Machine-learning estimates, not calculations

estimated HSE06 predicts that a complex of Ga at a Ge site and a Be_i interstitial in tetragonal GeO2 has a binding energy of the neutral pair of 4.59 eV.

surrogate HSE06 predicts that the Li_i defect immediately neighbouring As substituting for Si in diamond cubic Si in Fd-3m has a binding energy when E_F lies at the valence band's top of -0.47 eV.

ML-HSE06 gives a nearest-neighbor pair of substitutional Ca on the Si sublattice and As replacing a Si atom in quartz (SiO2) in P3221 a complex binding energy for total charge +2 of 0.39 eV.

estimated HSE06 gives calcium substituting for silicon paired with an O_i interstitial in orthorhombic Si2N2O a pair binding energy at total charge -2 of 0.88 eV.

estimated HSE06 predicts that Cu at an interstitial site and one F atom in an interstitial position side by side in rutile TiO2 has a stabilization energy of the pair in Cu_i(+2) + F_i(+1) → Cu_i–F_i(+3) of 0.19 eV.

ML-estimated HSE06 gives a complex of a vacancy on the oxygen site and interstitial copper in wurtzite BeO a binding energy (positive if they attract) (v_O(0) + Cu_i(+1) → v_O–Cu_i(+1)) of 2.3 eV.

ML-HSE06 gives Mn at a Sc site next to Si on the Sc site in C-type Sc2O3 an energy gain upon Mn_Sc(0) + Si_Sc(+1) → Mn_Sc–Si_Sc(+1) of 0.29 eV.

ML-estimated HSE06 gives F on O's site next to interstitial Na in sapphire (Al2O3) a complex binding energy, F_O(+1) + Na_i(+1) → F_O–Na_i(+2) of -0.39 eV.

ML-predicted HSE06 gives the Ca_Zn-Sc_Zn pair in sphalerite ZnTe a complex binding energy for total charge +1 of 0.09 eV.

ML-estimated HSE06 gives an Al atom occupying a Hf site paired with a Fe_i interstitial in HfZrO4 in Pc (an ordered alloy) a binding energy with pair and constituents neutral of 3.53 eV.

surrogate HSE06 gives a single W atom replacing Si next to Cu occupying one Si site in zircon (ZrSiO4) a binding energy (positive if they attract) (Fermi level at the valence band's top) of -0.11 eV.

ML-estimated HSE06 gives the nearest-neighbour configuration of As substituting for In and the O-on-P substitution in zinc-blende InP a binding energy with pair and constituents neutral of 1.18 eV.